crystal, space group, functional, remark, estimated band gap [eV]
Sc2Ru2In, P4/mbm, ML-r2SCAN, -, 0.0
BeH4Ni15, P3m1, ML-r2SCAN, -, 0.0
Br3La2O, C2/m, ML-r2SCAN+rVV10, -, 1.0
OOs2SnTi3, Fd-3m, ML-r2SCAN, -, 0.0
Fe3Ru2, Cmcm, ML-r2SCAN, -, 0.0
Al6As2In13P17, P3, ML-r2SCAN, -, 1.6
GaZn10Zr, Pmmm, ML-r2SCAN, -, 0.0
As5EuLa4, Immm, ML-r2SCAN+rVV10, -, 0.0
KTeZr, P4/nmm, ML-r2SCAN+D4, -, 0.0
NiReSbO7, P-3, ML-r2SCAN+U+rVV10, -, 3.1
B29FeRe7SiY7, P3m1, ML-r2SCAN, -, 0.0
La7YIn16Sb16, R32, ML-r2SCAN, -, 0.0
C11H13N3O8, P-1, ML-r2SCAN, -, 2.8
Au2Ba6Zn, Fmmm, ML-r2SCAN+rVV10, -, 0.0
H6HfRu2Zr, Fm-3m, ML-r2SCAN, -, 0.0
Cl4H10Ir2N2V, P21/c, ML-r2SCAN+rVV10, -, 1.2
BaNpO8PaSe, P3, ML-r2SCAN+rVV10, -, 1.2
AlLu2Ru3, R-3m, ML-r2SCAN, -, 0.0
HoTaZr, P-1, ML-r2SCAN, 4f levels left out, 0.0
Sc8CoTe2, C2/m, ML-r2SCAN, -, 0.0
PdRh2Y4, R-3m, ML-r2SCAN, -, 0.0
K4O5Rb2Zn2, P312, ML-r2SCAN, -, 1.8
Ba3Ni2Sr, C2/m, ML-r2SCAN+rVV10, -, 0.0
Mo8O32WZr7, I-42m, ML-r2SCAN+U, -, 1.6